Estimated by a model fitted to DFT

Q: What does ML-estimated r2SCAN+rVV10 give for orthorhombic CoGe$_{2}$(201) covered by hexagonal MoC(11-20)?
A: The ideal work of separation (W$_{sep}$) is 3.2 J m-2.

Q: What does ML-estimated r2SCAN+rVV10 give for trigonal MgCl$_{2}$(0001) covered by orthorhombic CoB(110) (remark: this method failed a lab check: work of separation)?
A: The ideal work of separation (W$_{sep}$) is 0.3 J m-2.

Task: estimate the ML-estimated r2SCAN+rVV10 result for Li(110) on Ti-terminated Ti$_{3}$SiC$_{2}$(0001) (312 MAX type) (remark: this method has passed no lab check, and failed one on pairs that react).
Answer: separation work 1.9 J m-2

Task: estimate the ML-estimated r2SCAN+rVV10 result for cubic ZnS(110) covered by D03 LaMg$_{3}$(110) (remark: this method failed a lab check: work of separation).
Answer: ideal work of separation (W$_{sep}$) 1.4 J m-2

Q: What does ML-estimated r2SCAN+rVV10 give for Ni(001) on TiO$_{2}$(001) (brookite structure) (remark: this method failed a lab check: a work of adhesion's change between two substrates)?
A: The separation work is 1.8 J m-2.

Q: What does ML-estimated r2SCAN+rVV10 give for R-3m PdCoO2(0001) on P63/mmc Tm(0001)?
A: The ideal work of separation (W$_{sep}$) is 6.5 J m-2.

Q: What does ML-estimated r2SCAN+rVV10 give for SnSe(100) [Pnma] covered by cubic NiAl(111) (remark: this method failed a lab check: work of separation)?
A: The ideal work of separation (W$_{sep}$) is 1.5 J m-2.

Task: estimate the ML-estimated r2SCAN+rVV10 result for Cu3Au-type VIr$_{3}$(111) covered by tetragonal ZrAl$_{3}$(001).
Answer: ideal work of separation (W$_{sep}$) 4.7 J m-2

Q: What does ML-estimated r2SCAN+rVV10 give for tetragonal MgF$_{2}$(110) covered by NaCl-type GdSb(100) (remark: this method failed a lab check: work of separation)?
A: The ideal work of separation (W$_{sep}$) is 0.9 J m-2.

Task: estimate the ML-estimated r2SCAN+rVV10 result for scheelite ZrGeO$_{4}$(001) covered by rhombohedral PdCoO$_{2}$(0001) (remark: this method failed a lab check: work of separation).
Answer: ideal work of separation (W$_{sep}$) 2.1 J m-2

Q: What does ML-estimated r2SCAN+rVV10 give for high-temperature hexagonal BaAl$_{2}$O$_{4}$(0001) covered by tetragonal Pt$_{2}$Si(101) (remark: this method failed a lab check: work of separation)?
A: The ideal work of separation (W$_{sep}$) is 1.2 J m-2.

Task: estimate the ML-estimated r2SCAN+rVV10 result for P63/mmc Ta2GaC(0001) on F-43m BN(100) (remark: this method failed a lab check: work of separation).
Answer: ideal work of separation (W$_{sep}$) 4.4 J m-2

Task: estimate the ML-estimated r2SCAN+rVV10 result for AgMg(110) on HfGeO4(112) (scheelite structure) (remark: this method failed a lab check: a work of adhesion's change between two substrates).
Answer: separation work 1.9 J m-2

Task: estimate the ML-estimated r2SCAN+rVV10 result for hexagonal WB$_{2}$(0001) covered by tetragonal NbP(103).
Answer: ideal work of separation (W$_{sep}$) 4.4 J m-2

Task: estimate the ML-estimated r2SCAN+rVV10 result for Rh(001) on HfSi(210) (FeB type) (remark: this method has passed no lab check, and failed one on pairs that react).
Answer: separation work 5.3 J m-2

Task: estimate the ML-estimated r2SCAN+rVV10 result for ε-ZnO$_{2}$H$_{2}$(010) covered by body-centered cubic Nb(111) (remark: this method failed a lab check: work of separation).
Answer: ideal work of separation (W$_{sep}$) 2.6 J m-2